Estimated by a model fitted to DFT

{"compound": "AlB2-type YSi₂(101̄1) grown on Sn(100)", "method": "estimated r2SCAN+rVV10", "work per unit area to separate the interface into two free surfaces [J m-2]": 1.18}
{"compound": "Pnnm PtO2(010) on F-43m AlSb(110)", "method": "estimated r2SCAN+rVV10", "work per unit area to separate the interface into two free surfaces [J m-2]": 3.71}
{"compound": "Pd₂Si(101̄0) grown on ZrTe(101̄1)", "method": "estimated r2SCAN+rVV10", "work per unit area to separate the interface into two free surfaces [J m-2]": 2.68}
{"compound": "Rh(001) in contact with ZnO(112̄0)", "method": "estimated r2SCAN+rVV10", "remark": "this method failed a lab check: a work of adhesion's change between two substrates", "reversible work per unit area to separate the interface into two free surfaces [J m-2]": 1.84}
{"compound": "Fm-3m Co2MnSi(110) on P4/mmm FePt(001)", "method": "estimated r2SCAN+rVV10", "work per unit area to separate the interface into two free surfaces [J m-2]": 4.53}
{"compound": "Ir(111) grown on Ta₃N₅(110)", "method": "estimated r2SCAN+rVV10", "remark": "this method failed a lab check: work of separation", "work per unit area to separate the interface into two free surfaces [J m-2]": 2.2}
{"compound": "C2/m TaAs2(20-1) on Fm-3m Ni(100)", "method": "estimated r2SCAN+rVV10", "work per unit area to separate the interface into two free surfaces [J m-2]": 3.23}
{"compound": "Pm-3m LuPd(110) on R-3m Ba3Nb2O8(01-12)", "method": "estimated r2SCAN+rVV10", "remark": "this method failed a lab check: work of separation", "work per unit area to separate the interface into two free surfaces [J m-2]": 1.26}
{"compound": "Nb₃Si₂(100) grown on Nb₃S₄(101̄0)", "method": "estimated r2SCAN+rVV10", "work per unit area to separate the interface into two free surfaces [J m-2]": 2.99}
{"compound": "P63/mmc Sr(0001) on Cmcm CaPtO3(010)", "method": "estimated r2SCAN+rVV10", "remark": "this method failed a lab check: work of separation", "work per unit area to separate the interface into two free surfaces [J m-2]": 4.76}
{"compound": "Tc(101̄0) grown on ZnO(112̄0)", "method": "estimated r2SCAN+rVV10", "remark": "this method failed a lab check: work of separation", "work per unit area to separate the interface into two free surfaces [J m-2]": 2.11}
{"compound": "P21/c NdS2(010) on I4/mmm Sr3Ti2O7(001)", "method": "estimated r2SCAN+rVV10", "work per unit area to separate the interface into two free surfaces [J m-2]": 0.78}
{"compound": "YIr₂(110) grown on SrTiO₃(110)", "method": "estimated r2SCAN+rVV10", "remark": "this method failed a lab check: work of separation", "work per unit area to separate the interface into two free surfaces [J m-2]": 1.9}
{"compound": "CdP₂(100) grown on SiGe(110)", "method": "estimated r2SCAN+rVV10", "work per unit area to separate the interface into two free surfaces [J m-2]": 1.33}
{"compound": "Ca₂SnO₄(101) grown on AlGaAs₂(100) [zincblende (110)]", "method": "estimated r2SCAN+rVV10", "work per unit area to separate the interface into two free surfaces [J m-2]": 1.37}
{"compound": "KCl(110) grown on InTaO₄(110)", "method": "estimated r2SCAN+rVV10", "work per unit area to separate the interface into two free surfaces [J m-2]": 0.55}